Estimates from a network trained on simulations for known or invented materials (not simulated directly):

TlCuYCl6 (P-31c)
functional: ML-HSE06
predicted energy band gap: 1.6 eV

CaTa2BeNb2O12 (Cmcm)
functional: ML-HSE06
predicted energy band gap: 3.9 eV

La6Hf2Mg3In5S19 (Pc)
functional: ML-HSE06
predicted energy band gap: 0.3 eV

(PF3)(SF4) (Cm)
functional: ML-HSE06+D3
predicted energy band gap: 7.2 eV

Li4Cd2As2S (P-3m1)
functional: an ML model of an optimally tuned hybrid with spin-orbit coupling
predicted energy band gap: 1.7 eV

W3Te2S12 (P1)
functional: ML-HSE06
predicted energy band gap: 1.7 eV

Sr2MnO3 (Pmn21)
functional: ML-HSE06
predicted energy band gap: 2.9 eV

Cs4InBr4Cl (I4/m)
functional: ML-HSE06
predicted energy band gap: 3.9 eV

Ba16Hg7SnAs16 (P1)
functional: ML-GW (G0W0@r2SCAN)
predicted energy band gap: 1.1 eV

C10H9ClN4OS (P-1)
functional: ML-HSE06
predicted energy band gap: 3.6 eV

NiRh2Pt (I-4m2)
functional: ML-HSE06
predicted energy band gap: 0.0 eV

Cs2Cu7Nb3Te12 (Imm2)
functional: ML-DD-r2SCANH with spin-orbit coupling
predicted energy band gap: 1.6 eV

Cs2AgGa3F12 (R-3m)
functional: ML-HSE06
predicted energy band gap: 4.9 eV

Ga3Si3Ge3N11 (Pm)
functional: ML-HSE06
predicted energy band gap: 4.1 eV

K4HgGa12Sb6Te4 (P-1)
functional: ML-HSE06
predicted energy band gap: 0.8 eV

NaC6H3O5V2·H2O (C2)
functional: ML-HSE06
predicted energy band gap: 3.0 eV

ordered GaSb0.25As0.25P0.5 (I-4)
functional: ML-HSE06
predicted energy band gap: 1.6 eV

Rb2SrThO4 (P2/m)
functional: ML-HSE06
predicted energy band gap: 4.5 eV

CaSnO3 (C2/m)
functional: ML-HSE06
predicted energy band gap: 4.2 eV

AcY2Hf24MnC4N26 (P63mc)
functional: ML-HSE06
predicted energy band gap: 0.0 eV

K2SnTe2 (Cmc21)
functional: ML-GW (G0W0@r2SCAN)
predicted energy band gap: 2.0 eV

Ca3PtSn3Bi2 (P-62m)
functional: ML-HSE06
predicted energy band gap: 0.0 eV

SnBrCl3 (Cmcm)
functional: ML-HSE06
predicted energy band gap: 3.0 eV

Si31O60(VO4) (C2)
functional: ML-HSE06
predicted energy band gap: 3.5 eV